Machine-learning estimates, not calculations

I4/mmm Bi2O2Te(101) on Pnnm OsSb2(010); ML-r2SCAN+rVV10; work of separation (WoS): 0.39 J/m^2
rock salt-structured NaF(110) with a CuZn(110) overlayer; ML-r2SCAN+rVV10 (remark: this method failed a lab check: a work of adhesion's change between two substrates); interfacial cleavage energy: 0.56 J/m^2
PaIr3(100)/TiO2(100) [P4_2/mnm]; ML-r2SCAN+rVV10 (remark: this method failed a lab check: work of separation); work of separation (WoS): 1.85 J/m^2
PbI2(0001)/Ca4As2O(101); ML-r2SCAN+rVV10; work of separation (WoS): 0.39 J/m^2
Sc2Si2O7(110)/CeO2(111); ML-r2SCAN+rVV10; work of separation (WoS): 1.48 J/m^2
HfIr3(111)/Ge4As2Te7(0001); ML-r2SCAN+rVV10 (remark: this method failed a lab check: work of separation); work of separation (WoS): 1.9 J/m^2
V2B3(010)/cubic ZnS(110); ML-r2SCAN+rVV10 (remark: this method failed a lab check: work of separation); work of separation (WoS): 1.96 J/m^2
Ir(110)/ZrSi(010); ML-r2SCAN+rVV10; work of separation (WoS): 5.1 J/m^2
I-4 Cu2ZnSnS4(001) on P42/nmc HfO2(001); ML-r2SCAN+rVV10; work of separation (WoS): 0.61 J/m^2
Nb3Al2C(100)/HfSi(210); ML-r2SCAN+rVV10; work of separation (WoS): 3.14 J/m^2
V-terminated aluminium diboride-structured VB2(0001) with a Ga(010) overlayer; ML-r2SCAN+rVV10 (remark: this method has passed no lab check, and failed one on pairs that react); interfacial cleavage energy: 3.99 J/m^2
rhombohedral Ga2O3(10-11)/Sr2Ge(100); ML-r2SCAN+rVV10; work of separation (WoS): 2.18 J/m^2
KAs(001)/CaTe(100); ML-r2SCAN+rVV10; work of separation (WoS): 0.37 J/m^2
Pm-3m LaMg(110) on I4/mmm Gd2BiO2(001); ML-r2SCAN+rVV10; work of separation (WoS): 2.39 J/m^2
Ti8C5(01-12)/TmMg(100); ML-r2SCAN+rVV10; work of separation (WoS): 2.36 J/m^2
Fm-3m Tl2PtCl6(111) on P63mc InN(0001)B; ML-r2SCAN+rVV10; work of separation (WoS): 0.84 J/m^2
tetragonal MoO2(100)/NbPd3(112); ML-r2SCAN+rVV10; work of separation (WoS): 2.34 J/m^2
Th(111)/NiMnSb(100); ML-r2SCAN+rVV10; work of separation (WoS): 3.15 J/m^2
Mo5Si3(110)/Nb4O5(100); ML-r2SCAN+rVV10; work of separation (WoS): 3.96 J/m^2
Pnma Cr3C2(001) on Cmcm BaZnOS(010); ML-r2SCAN+rVV10 (remark: this method failed a lab check: work of separation); work of separation (WoS): 1.35 J/m^2
Er(10-11)/Pt(100); ML-r2SCAN+rVV10; work of separation (WoS): 5.58 J/m^2
AlB2(0001)/YNiBi(110); ML-r2SCAN+rVV10 (remark: this method failed a lab check: work of separation); work of separation (WoS): 2.19 J/m^2
Te(10-10)/Ba3V2O8(01-15); ML-r2SCAN+rVV10; work of separation (WoS): 0.32 J/m^2
P63/mmc TiSe(10-10) on R-3m MoB2(10-14); ML-r2SCAN+rVV10; work of separation (WoS): 1.89 J/m^2
La10Si8O3(10-10)/Tl(10-10); ML-r2SCAN+rVV10; work of separation (WoS): 1.32 J/m^2
δ-NbN(100)/Cr(100); ML-r2SCAN+rVV10; work of separation (WoS): 1.86 J/m^2
MgAg(110)/Hf3AlN(001); ML-r2SCAN+rVV10; work of separation (WoS): 2.26 J/m^2
HoTl(110)/Y2O3(110); ML-r2SCAN+rVV10 (remark: this method failed a lab check: work of separation); work of separation (WoS): 1.96 J/m^2
TaN-terminated TaN(0001) (ε-TaN type) with a CuZn(110) overlayer; ML-r2SCAN+rVV10 (remark: this method has passed no lab check, and failed one on pairs that react); interfacial cleavage energy: 2.05 J/m^2
Nd2O2Se(0001)/NaErS2(0001); ML-r2SCAN+rVV10; work of separation (WoS): 0.53 J/m^2
InSb(110)/CuRhO2(10-14); ML-r2SCAN+rVV10; work of separation (WoS): 1.6 J/m^2
Tm(0001)/CuGaO2(01-12); ML-r2SCAN+rVV10 (remark: this method failed a lab check: work of separation); work of separation (WoS): 3.47 J/m^2